1. NaLa3SiS7 in P63: ML-DFT (r2SCAN) effective mass of holes 1.8 m_0
2. In9Si3Ge8 in #71, (001) slab: ML-DFT (r2SCAN) work function 4.3 eV
3. S2Ti5B3 in #166, (01-15) slab: ML-DFT-PBEsol specific surface energy 2.1 J/m²
4. a-Se56Si44: ML-r²SCAN+D3 (remark: a learned potential made the glass) estimated band gap excluding tail states 2.1 eV
5. Zr2TeO6 in P21/c: ML-r²SCAN+rVV10 shear modulus μ 53 GPa
6. C22H40N10O8 in #12: ML-DFT (r2SCAN) effective mass of holes 11 m_0
7. In3C2 in #141: ML-r²SCAN+rVV10 estimated band-gap energy 0.0 eV
8. Bi3AlCu2 in #9, (11-1) slab: ML-DFT (r2SCAN) specific surface energy 0.5 J/m²
9. FeMnGe2 in #44, (010) slab: ML-DFT (r2SCAN) work function 4.6 eV
10. InPO3 in #12, (001) slab: ML-r²SCAN+rVV10 specific surface energy 0.2 J/m²
11. IrSc2S6 in #162: ML-r²SCAN+D4 shear modulus μ 18 GPa
12. β-Al0.75In0.25GaO3/β-(Al0.75Ga0.25)2O3 interface, coherently strained to (010)-oriented β-Al0.25Ga1.75O3: an ML model of a dielectric-dependent hybrid + spin-orbit coupling (remark: this method failed a lab check) conduction-band offset (second layer minus the first layer) 1.0 eV
13. Rh3LaSi2 in #191: ML-DFT (r2SCAN) shear modulus μ 99 GPa
14. Y2OS2 in #62, S interstitial (S(i)): ML-r²SCAN with HSE06 band edges (remark: further charges may be stable) (0/+) CTL above the VBM 0.7 eV
15. PtZr in contact with a-HfSiO4: ML-DFT (r2SCAN) (remark: a learned potential made the glass) unrelaxed W_sep 2.1 J/m²
16. amorphous Ge34Sb14As21Se31: ML-r²SCAN with HSE06's shift (remark: a learned potential made the glass; this method failed a lab check) estimated E_g (Tauc) 0.6 eV